{"formula": "PbNiF4", "sg": "Cmc21", "xc": "ML-r2SCAN", "estimated direct band gap [eV]": 4.05}